Predictions of a model fitted to DFT for possibly hypothetical materials (not calculations).

SrTiO3 (100) with a MgSb2O6 (100) overlayer, lattice match 4 was studied in ML-r2SCAN+rVV10 with HSE06 band edges, where its VBO (MgSb2O6 − SrTiO3) equals -1.1 eV.
Within ML-r2SCAN+rVV10 with HSE06 band edges, Rb2ZnCl4 (001) with a MgO (100) overlayer is found to have a VBO (MgO − Rb2ZnCl4) of 1.7 eV.
Within ML-r2SCAN+rVV10 with HSE06 band edges, AlTaO4 (010) with a Ba2ZrS4 (001) overlayer is found to have a VBO (Ba2ZrS4 − AlTaO4) of 1.7 eV.
Within ML-r2SCAN+rVV10 with HSE06 band edges, Fm-3m K2Pt(111) on R-3 ZnTiO3(0001) is found to have a VBO (K2Pt − ZnTiO3) of 2.4 eV.
Within ML-r2SCAN+rVV10 with HSE06 band edges, c-BN (100) with an YCuS2 (100) overlayer is found to have a VBO (YCuS2 − BN) of 0.9 eV.
RbPrSe2 (10-11) with a Ca3VN3 (001) overlayer, lattice match 2 was studied in ML-r2SCAN+rVV10 with HSE06 band edges (remark: 4f levels left out), where its VBO (Ca3VN3 − RbPrSe2) equals 1.2 eV.
Within ML-r2SCAN+rVV10 with HSE06 band edges, CdAs2 (100) with a ZnGa2Se4 (100) overlayer is found to have a VBO (ZnGa2Se4 − CdAs2) of -0.9 eV.
BAs (110) with a TlSbTe2 (10-14) overlayer was studied in ML-r2SCAN+rVV10 with HSE06 band edges, where its VBO (TlSbTe2 − BAs) equals 0.2 eV.
Within ML-r2SCAN+rVV10 with HSE06 band edges, AgYTe2 (100) with an YTaO4 (001) overlayer is found to have a VBO (YTaO4 − AgYTe2) of -3.8 eV.
R-3 La4Ti3O12(01-12) on Fm-3m RbI(110) was studied in ML-r2SCAN+rVV10 with HSE06 band edges, where its VBO (La4Ti3O12 − RbI) equals -0.2 eV.
Within ML-r2SCAN+rVV10 with HSE06 band edges, RbCl (110) with a hexagonal CdS (0001)B overlayer is found to have a VBO (CdS − RbCl) of 1.7 eV.
Within ML-r2SCAN+rVV10 with HSE06 band edges, F-43m InAs(110) on R-3m Ca2PI(0001) is found to have a VBO (InAs − Ca2PI) of 0.5 eV.
R-3m Sb2Te2Se(0001) on R-3m RbLaSe2(0001) was studied in ML-r2SCAN+rVV10 with HSE06 band edges, where its VBO (Sb2Te2Se − RbLaSe2) equals -0.3 eV.
Within ML-r2SCAN+rVV10 with HSE06 band edges, LuVO4 (100) with a SrTiN2 (001) overlayer is found to have a VBO (SrTiN2 − LuVO4) of 3.8 eV.
Within ML-r2SCAN+rVV10 with HSE06 band edges, rhombohedral Al2O3 (0001) with a BaMg2Sb2 (0001) overlayer is found to have a VBO (BaMg2Sb2 − Al2O3) of 4.3 eV.
Cmc21 Si2N2O(110) on Fd-3m Ge(100), fit 3 was studied in ML-r2SCAN+rVV10 with HSE06 band edges, where its VBO (Si2N2O − Ge) equals -2.8 eV.
Within ML-r2SCAN+rVV10 with HSE06 band edges, AlGa3N4 (010) [wurtzite (11-20)] with a HfSiO4 (101) overlayer, lattice match 2 is found to have a VBO (HfSiO4 − AlGa3N4) of -1.8 eV.
Within ML-r2SCAN+rVV10 with HSE06 band edges, LaCuOSe (100) with a Bi2MoO6 (100) overlayer, lattice match 2 is found to have a VBO (Bi2MoO6 − LaCuOSe) of -2.4 eV.
Bi2TeO6 (010) with an InGaO3 (10-12) overlayer was studied in ML-r2SCAN+rVV10 with HSE06 band edges, where its VBO (InGaO3 − Bi2TeO6) equals -0.5 eV.
Within ML-r2SCAN+rVV10 with HSE06 band edges, MoSe2 (0001) with a tetragonal ZrO2 (001) overlayer is found to have a VBO (ZrO2 − MoSe2) of -3.4 eV.
Within ML-r2SCAN+rVV10 with HSE06 band edges, Ge (100) with an Ag2BaSnS4 (001) overlayer, lattice match 2 is found to have a VBO (Ag2BaSnS4 − Ge) of -0.5 eV.
I-42d AgAlS2(101) on R-3m LaCuO2(01-12) was studied in ML-r2SCAN+rVV10 with HSE06 band edges, where its VBO (AgAlS2 − LaCuO2) equals 0.4 eV.
Within ML-r2SCAN+rVV10 with HSE06 band edges, AlInAs2 (100) [zincblende (110)] with a Ca3BN3 (110) overlayer is found to have a VBO (Ca3BN3 − AlInAs2) of 0.1 eV.
ZnSe (110) with a K2S3 (010) overlayer was studied in ML-r2SCAN+rVV10 with HSE06 band edges, where its VBO (K2S3 − ZnSe) equals 0.2 eV.
Within ML-r2SCAN+rVV10 with HSE06 band edges, PbS (111) with a NaMgF3 (010) overlayer is found to have a VBO (NaMgF3 − PbS) of -5.7 eV.
GeSe (100) with a BaMgF4 (010) overlayer was studied in ML-r2SCAN+rVV10 with HSE06 band edges, where its VBO (BaMgF4 − GeSe) equals -5.1 eV.
P43212 Cu2S(101) on I-42d SiO2(100) was studied in ML-r2SCAN+rVV10 with HSE06 band edges, where its VBO (Cu2S − SiO2) equals 3.7 eV.
FeP2 (101) with a BaAu2P4 (001) overlayer was studied in ML-r2SCAN+rVV10 with HSE06 band edges, where its VBO (BaAu2P4 − FeP2) equals 0.3 eV.
P-4m2 Si3Ge(210) [diamond structure (310)] on Cmc21 HfGeTe4(010) was studied in ML-r2SCAN+rVV10 with HSE06 band edges, where its VBO (Si3Ge − HfGeTe4) equals -0.1 eV.
Within ML-r2SCAN+rVV10 with HSE06 band edges, SiGe (110) with a cubic GeTe (100) overlayer is found to have a VBO (GeTe − SiGe) of 0.3 eV.
Within ML-r2SCAN+rVV10 with HSE06 band edges, Bi4Ge3O12 (100) with a GaAsO4 (0001) overlayer is found to have a VBO (GaAsO4 − Bi4Ge3O12) of -1.3 eV.
Within ML-r2SCAN+rVV10 with HSE06 band edges, I41/a BaAu2O4(112) on I4/mmm Ba2TiO4(001) is found to have a VBO (BaAu2O4 − Ba2TiO4) of -0.2 eV.